Estimated by a model fitted to DFT

With surrogate r2SCAN+rVV10, we obtain for WC(10-10) grown on InP(110) (remark: this method failed a lab check: work of separation) an ideal work of separation (W_sep) of 1.59 J/m2.
With surrogate r2SCAN+rVV10, we obtain for Pm-3m FeNi3(111) on R-3m Ti8C5(01-12) an ideal work of separation (W_sep) of 3.88 J/m2.
Calculations on LaH2(111) grown on Zr5Al3C(0001) with surrogate r2SCAN+rVV10 yield an ideal work of separation (W_sep) of 1.86 J/m2.
Calculations on tetragonal ZrO2(101) grown on Rb2PtS2(011) with surrogate r2SCAN+rVV10 yield an ideal work of separation (W_sep) of 0.58 J/m2.
With surrogate r2SCAN+rVV10, we obtain for Bi2Ir2O7(100) grown on ZrMo2(100) an ideal work of separation (W_sep) of 5.33 J/m2.
Calculations on Pt3Ge(101) grown on HfB2(0001) with surrogate r2SCAN+rVV10 yield an ideal work of separation (W_sep) of 5.71 J/m2.
With surrogate r2SCAN+rVV10, we obtain for Bi2Se3(0001) grown on TlInTe2(100) an ideal work of separation (W_sep) of 0.24 J/m2.
With surrogate r2SCAN+rVV10, we obtain for TiAl(001) grown on Dy(10-10) an ideal work of separation (W_sep) of 2.94 J/m2.